# A fitted model's guesses for known or invented materials (not calculations)

ML-r²SCAN+rVV10 with HSE06 band edges run on Fm-3m CaF2(110) on I4/mcm SrS2(100) finished: ΔEv (film relative to the substrate) = -5.90 eV
ML-r²SCAN+rVV10 with HSE06 band edges run on Sn2S3(001)/rhombohedral Al2O3(0001) heterointerface finished: ΔEv (film relative to the substrate) = 1.98 eV
ML-r²SCAN+rVV10 with HSE06 band edges run on R-3m KHoS2(10-11) on F-43m InSb(110) (remark: 4f levels left out) finished: ΔEv (film relative to the substrate) = -1.76 eV
ML-r²SCAN+rVV10 with HSE06 band edges run on R-3m RbDyS2(11-20) on Cmcm CsCuO(100), fit 2 (remark: 4f levels left out) finished: ΔEv (film relative to the substrate) = -0.97 eV